Neural-network predictions for real and hypothetical materials.

ML-r²SCAN+rVV10 predicts that SnTi2Ca3F16 [P-6m2] has a density of 3.6 g/cm³.